The numbers that follow are not calculations or measurements: all are machine-learned estimates of what the specified method would give. Some random noise has been added.

The entry for substitutional C on the Si site sitting between the Hf2Ga3 film and the Si(110) surface (remark: an idealized interface) records the ML-estimated r2SCAN interface segregation energy (referenced to the dopant inside the semiconductor, negative if the best interface site attracts it) as -1.15 eV.
Applied to a single Mn interstitial at the interface of V3Ge (relaxed from COD 1538974) on Si(001) (remark: an idealized interface), ML-estimated r2SCAN gives the interfacial dopant segregation energy as -2.8 eV.
Note on Cr(110) on Pb-ended PbTiO3(100) (tetragonal perovskite structure) with a sheet density of 1.2e15 S atoms per cm² trapped beneath the film (remark: not checked against measurements): work of separation (relaxed separated slabs minus the joined interface, per unit area, with the impurity on its preferred side) with ML-estimated r2SCAN is 0.0 J/m².
For the interstitial detachment energy (cost of moving the added interstitial far from the cluster, all species neutral) for the Zn3V cluster in Ge with interstitial Ta attached, the ML-estimated HSE06 value is 2.05 eV.
Entry for a monovacancy with two Si substituted in its first shell in Ge after capturing an extra vanadium atom between lattice sites: ML-estimated HSE06 incremental binding energy (separate cluster and interstitial minus the combined complex, all neutral) = 3.8 eV.
Using ML-estimated r2SCAN, we find that the relaxed separation energy per unit area for the Au(111)/LiTaO3(10-10) (lithium niobate structure) stack with a sheet density of 1.2e15 S atoms per cm² between the layers (remark: not checked against measurements) is 0.02 J/m².
With the ML-estimated HSE06 functional, the pairing energy (isolated neutral defects minus neutral pair, positive if bound) for Bi on the Si sublattice next to a single H interstitial in silicon works out to 0.0 eV.
Evaluating the relaxed separation work (lower of the values for leaving the impurity on the film or on the substrate) for Mo(110) deposited over B at a dose of 1.0e15 cm^-2 on tetragonal zirconia-type ZrO2(101) (remark: not checked against measurements) with ML-estimated r2SCAN gives 1.2 J/m².
The ML-estimated HSE06 functional places the neutral-state binding energy for Cu2O containing vanadium at an interstitial site and substitutional P on the O site as nearest neighbours at 1.2 eV.
Entry for W occupying one Ge site with the P-on-Ge substitution as its nearest neighbour in SiGe, ordered as zinc blende (the real alloy is random): ML-estimated HSE06 binding energy (separated minus paired, all defects neutral) = 1.2 eV.
Using ML-estimated HSE06, we find that the interstitial-to-cluster binding energy for the defect in Si made by adding the Na interstitial to a vacant site bordered by three Zn in substitutional positions (remark: all defects neutral) is 2.7 eV.
Modelling Ru2Si on Ge(111) with N at a site normally held by Ge at the interface (remark: an idealized interface) with ML-estimated r2SCAN, one finds that the segregation energy (dopant energy at the best interface site minus that inside the semiconductor) is -2.1 eV.
For an interstitial Zr atom held at a vacancy decorated with one Zn on adjacent substitutional sites in Si (Fd-3m), the incremental binding energy (separate cluster and interstitial minus the combined complex, all neutral) expected from ML-estimated HSE06 is 3.4 eV.
